Surrogate-model predictions

formula	space group	system	functional	remark	result
ferroelectric orthorhombic HfO2	-	complex of an indium dopant on a hafnium site and a strontium dopant on a hafnium site	estimated HSE06	-	binding energy of the complex (In_Hf′ + Sr_Hf^{•} ⇌ (In_Hf-Sr_Hf)^{×}, energy cost of separating the pair) 0.6 eV
4H-SiC	P63mc, no. 186	complex of a gallium dopant on a silicon site and iron in an interstitial position	ML-predicted HSE06	-	binding energy of the complex (Ga_Si′ + Fe_i^{×} ⇌ (Ga_Si-Fe_i)′, energy cost of separating the pair) 0.13 eV
w-AlN	-	complex of a zinc dopant on an aluminum site and a zinc dopant on an aluminum site	estimated HSE06	shallow levels aren't counted	trap depth E_c − E_t (−/2−) 3.84 eV
cubic GaAs	-	complex of a tungsten dopant on a gallium site and an arsenic monovacancy	ML-estimated HSE06	-	binding energy of the complex (W_Ga^{•} + V_As′ ⇌ (W_Ga-V_As)^{×}, energy cost of separating the pair) 1.46 eV
monoclinic ZrO2	-	complex of a calcium dopant on a zirconium site and a silicon dopant on an oxygen site	ML-estimated HSE06	-	binding energy of the complex (Ca_Zr′′ + Si_O^{••••} ⇌ (Ca_Zr-Si_O)^{••}, energy cost of separating the pair) 2.44 eV
diamond cubic Si	Fd-3m	Au on Si's site next to Ca on Si's site	estimated HSE06	-	binding energy of the complex (Au_Si^{×} + Ca_Si^{•} ⇌ (Au_Si-Ca_Si)^{•}, energy cost of separating the pair) 1.96 eV
α-Al2O3	R-3c	Na on Al's site next to interstitial K	ML-estimated HSE06	-	binding energy of the complex (Na_Al′′ + K_i^{•} ⇌ (Na_Al-K_i)′, energy cost of separating the pair) 1.25 eV
rutile SnO2	P42/mnm, no. 136	complex of a lithium dopant on a tin site and a rhenium dopant on a tin site	estimated HSE06	-	binding energy of the complex (Li_Sn′′′ + Re_Sn^{••} ⇌ (Li_Sn-Re_Sn)′, energy cost of separating the pair) 2.95 eV